Ti6Al44V4Au9 (P-3m1, no. 164) was studied in ML-r2SCAN, where its estimated band gap equals 0.00 eV.
Within ML-r²SCAN+rVV10, Rb7SbTe4S3 (Cmc21, no. 36) is found to have an estimated band gap of 1.12 eV.
Within ML-r2SCAN, V2InN2 (P63/mmc, no. 194) is found to have an estimated band gap of 0.00 eV.
Within ML-r²SCAN+rVV10, Ba5SrAs4 (C2/m, no. 12) is found to have an estimated band gap of 0.20 eV.